Learned estimates of DFT results

Crystal, Space group, Theory, Static dielectric constant κ
orthorhombic LaNaO7Ta2, Imma, ML-r²SCAN+U and HSE06, 63.6
monoclinic N5PSi2Zn, Cm, ML-r2SCAN meta-GGA, 8.6
monoclinic Mg3O25P6PtSn4, P21/m, ML-r2SCAN meta-GGA, 10.1
SbS2, C2/m, ML-r²SCAN and r²SCAN+rVV10, 86
NaLiTl2F8, Pm, ML-r2SCAN meta-GGA, 10.0
tetragonal Al2CsO6Sb, I41/a, ML-HSE06 hybrid DFT, 7.7
orthorhombic Al3AsS3, Pmm2, ML-r2SCAN meta-GGA, 8.0
rhombohedral BrCu3S3Te, R3m, ML-r2SCAN meta-GGA, 11.0
monoclinic AsAuSi, C2, ML-r2SCAN meta-GGA, 21.0
triclinic Mn2Nb2O12Ti3, P-1, ML-HSE06 hybrid DFT, 26.9
monoclinic AlAsO2S, C2, ML-r²SCAN+D4, 7.2
orthorhombic Ag2CdGeS4, Pmn21, ML-r²SCANh, 8.7
monoclinic GeO5Sc2, C2/c, ML-HSE06 hybrid DFT, 11.7
orthorhombic cupric selenate (CuSeO4), Pnma, ML-r²SCAN and HSE06, 7.8
tetragonal F13KSb4, I-4, ML-r2SCAN meta-GGA, 17.0
orthorhombic magnesium metastannate (MgSnO3), Pbca, ML-r²SCAN and r²SCAN+rVV10, 10.5
rhombohedral BiCrF6, R-3, ML-r²SCAN+U and HSE06, 9.5
triclinic As2O7Si, P-1, ML-r2SCAN meta-GGA, 7.0
tetragonal GaHf2O8Ta, I-42m, ML-r2SCAN meta-GGA, 33.0
rhombohedral Cr2NbO6Ta, R3, ML-r²SCAN+U and HSE06, 19.5
monoclinic B4Ca5O13Si, C2/c, ML-r2SCAN meta-GGA, 11.1
BaNi2(AsO4)2, R-3, "ML-r²SCAN+U, with HSE06's ε∞", 10.1
hexagonal LaPb2SSe4SnTl, P63mc, ML-r2SCAN meta-GGA, 55.7
SrSe, P63mc, ML-r²SCAN and r²SCAN+rVV10, 7.6
K3TlP2O6F2, P-3m1, ML-r2SCAN meta-GGA, 9.2
CdBa4Te5, P3m1, ML-r2SCAN meta-GGA, 11.6
triclinic AgCu4LaTe6U, P-1, ML-r2SCAN meta-GGA, 20.2
orthorhombic CaCrN4Sr2, Pmn21, ML-r2SCAN meta-GGA, 13.3
orthorhombic C2Cu5Ge3Ni5O20, Imma, ML-r²SCAN+U and HSE06, 9.5
trigonal CDy2N2Se2, P-3m1, ML-r2SCAN meta-GGA, 10.9
rhombohedral CrO6Y3, R-3, ML-r²SCAN+U and HSE06, 11.6
orthorhombic AgDyTe2, P212121, ML-r²SCANh, 17.1